Machine-learning estimates for known or invented materials (not calculations)

compound, functional, remark, work of separation per unit area [J/m²]
cubic InP(110) deposited on CuAl2-type FeSn2(101), ML-r2SCAN+rVV10, this method failed a lab check, 1.08
TiAl3-type NbGa3(101) deposited on InSe(0001) (P-6m2), ML-r2SCAN+rVV10, this method failed a lab check, 0.70
tetragonal Ti5Si4(001) deposited on trigonal CaMg2As2(0001), ML-r2SCAN+rVV10, this method failed a lab check, 1.73
orthorhombic YGe(010) deposited on trigonal La2O3(0001), ML-r2SCAN+rVV10, this method failed a lab check, 1.17
tetragonal TaP(001) deposited on rhombohedral NaYS2(10-14), ML-r2SCAN+rVV10, this method failed a lab check, 1.67
tetragonal Ta2Si(101) deposited on cubic BaSnO3(100), ML-r2SCAN+rVV10, this method failed a lab check, 3.14
bct In(001) deposited on monoclinic Pb2O3(100), ML-r2SCAN+rVV10, this method failed a lab check, 1.23
cubic HfN(100) deposited on tetragonal Ba2ZnN2(001), ML-r2SCAN+rVV10, this method failed a lab check, 1.32
B3 AlSb(110) deposited on rhombohedral Al2O3(0001), ML-r2SCAN+rVV10, this method failed a lab check, 0.86
orthorhombic Cu3Sn(100) deposited on tetragonal CuInSe2(110), ML-r2SCAN+rVV10, this method failed a lab check, 0.90
trigonal CaZn2P2(0001) deposited on cubic C(100), ML-r2SCAN+rVV10, this method failed a lab check, 2.24
Fm-3m NaCl(110) on P63/mmc AgCoO2(0001), ML-r2SCAN+rVV10, this method failed a lab check, 0.84